1. monoclinic La1 Pd1 Zn11 (C2/m, no. 12): ML-r2SCAN meta-GGA absorption cross section per unit volume of a small sphere in water from 400 to 700 nm 13.4 μm²/μm³
2. hexagonal Ca3 Fe8 Ni3 P6 Sb2 (P-6m2, no. 187): ML-r2SCAN meta-GGA absorption cross section per unit volume of a small sphere in water from 400 to 700 nm 16.9 μm²/μm³
3. tetragonal Ru1 Te4 Zr4 (I4/m, no. 87): ML-r2SCAN meta-GGA absorption cross section per unit volume of a small sphere in water from 400 to 700 nm 13.2 μm²/μm³
4. tetragonal Bi1 Co1 Mg1 (I4/mmm, no. 139): ML-r2SCAN meta-GGA absorption cross section per unit volume of a small sphere in water from 400 to 700 nm 13.3 μm²/μm³
5. cubic Fe1 Mg5 (F-43m, no. 216): ML-r2SCAN meta-GGA absorption cross section per unit volume of a small sphere in water from 400 to 700 nm 11.8 μm²/μm³
6. orthorhombic C1 Nb1 Sc1 W1 (Cmmm, no. 65): ML-r2SCAN meta-GGA absorption cross section per unit volume of a small sphere in water from 400 to 700 nm 14.1 μm²/μm³
7. orthorhombic Au2 Eu1 (Imma, no. 74): ML-r2SCAN meta-GGA absorption cross section per unit volume of a small sphere in water from 400 to 700 nm 22.4 μm²/μm³
8. tetragonal Ta1 Te1 Ti2 (P4/mmm, no. 123): ML-r2SCAN meta-GGA absorption cross section per unit volume of a small sphere in water from 400 to 700 nm 13.4 μm²/μm³
9. orthorhombic Cu4 Sc1 Si4 Zr2 (Immm, no. 71): ML-r2SCAN meta-GGA absorption cross section per unit volume of a small sphere in water from 400 to 700 nm 11.1 μm²/μm³
10. hexagonal Bi1 Li5 Sr5 (P-6m2, no. 187): ML-r2SCAN meta-GGA absorption cross section per unit volume of a small sphere in water from 400 to 700 nm 43.0 μm²/μm³
11. hexagonal Ga3 Rh1 Sc2 (P6_3/mmc, no. 194): ML-r2SCAN meta-GGA absorption cross section per unit volume of a small sphere in water from 400 to 700 nm 13.4 μm²/μm³
12. Zn2Ga4FeCo2Rh5 (Cm): ML-r2SCAN meta-GGA absorption cross section per unit volume of a small sphere in water from 400 to 700 nm 14.9 μm²/μm³
13. cubic Ta3 Y1 (Pm-3m, no. 221): ML-r2SCAN meta-GGA absorption cross section per unit volume of a small sphere in water from 400 to 700 nm 17.9 μm²/μm³
14. monoclinic Ag9 Sr1 Zn3 (C2/m, no. 12): ML-r2SCAN meta-GGA absorption cross section per unit volume of a small sphere in water from 400 to 700 nm 24.7 μm²/μm³
15. orthorhombic Ag3 Ca3 Si2 (Cmcm, no. 63): ML-r2SCAN meta-GGA absorption cross section per unit volume of a small sphere in water from 400 to 700 nm 23.0 μm²/μm³
16. orthorhombic Cu4 Ni5 Pd4 Sb18 Y6 (Immm, no. 71): ML-r2SCAN meta-GGA absorption cross section per unit volume of a small sphere in water from 400 to 700 nm 15.5 μm²/μm³
17. tetragonal Al5 Pd1 Ru4 (P4/mmm, no. 123): ML-r2SCAN meta-GGA absorption cross section per unit volume of a small sphere in water from 400 to 700 nm 22.4 μm²/μm³
18. tetragonal Au5 Ca1 Zn4 (P4/mmm, no. 123): ML-r2SCAN meta-GGA absorption cross section per unit volume of a small sphere in water from 400 to 700 nm 15.9 μm²/μm³
19. tetragonal In5 Mg1 Sc4 (P4/mmm, no. 123): ML-r2SCAN meta-GGA absorption cross section per unit volume of a small sphere in water from 400 to 700 nm 14.3 μm²/μm³
20. trigonal Co2 Fe1 Mn1 Si2 (P-3m1, no. 164): ML-r2SCAN meta-GGA absorption cross section per unit volume of a small sphere in water from 400 to 700 nm 12.5 μm²/μm³
21. La4Pt12Si (Im-3m): ML-r2SCAN meta-GGA absorption cross section per unit volume of a small sphere in water from 400 to 700 nm 11.7 μm²/μm³
22. orthorhombic Co1 Mg1 Ru1 (Imma, no. 74): ML-r2SCAN meta-GGA absorption cross section per unit volume of a small sphere in water from 400 to 700 nm 12.9 μm²/μm³
23. TiCo2Au (P4/mmm): ML-r2SCAN meta-GGA absorption cross section per unit volume of a small sphere in water from 400 to 700 nm 7.62 μm²/μm³
24. trigonal Au1 Ga4 Nb2 (P3m1, no. 156): ML-r2SCAN+rVV10 absorption cross section per unit volume of a small sphere in water from 400 to 700 nm 11.4 μm²/μm³